ML estimates for known or invented materials

compound; space group; method; remark; result
AlGaSb2 (001) covered by PtGe; -; ML-r2SCAN with HSE06 band edges; this method failed a lab check; electron barrier 0.49 eV
SrCa3Zn8P8O32; #149; ML-r2SCAN meta-GGA; -; bulk modulus 104 GPa